monoclinic Rb$_{2}$NpF$_{6}$ (space group C2/c) by ML-r2SCAN → formation energy -3.6 eV atom⁻¹
hexagonal Hf$_{6}$Zn$_{2}$Ga$_{18}$Ni$_{4}$Pd$_{7}$ (space group P$\bar{6}$2m) by ML-r2SCAN → formation energy -0.6 eV atom⁻¹